| Formula | Space group | Case | Method | Formation energy of a close antisite pair [eV] |
|---|---|---|---|---|
| Tl2Pb2ZrTe5 | P41, No. 76 | Pb_Te–Te_Pb double antisite, charge: 0 | ML-r2SCAN+rVV10 | 1.84 |